Estimates for ideal, clean interfaces

crystal, method, work of separation [J/m²]
Pm-3m Cu3Au(110) on Fm-3m Co(111), ML-predicted r2SCAN+rVV10, 3
orthorhombic PtGe(001) grown on tetragonal Ti2N(111), ML-predicted r2SCAN+rVV10, 3.2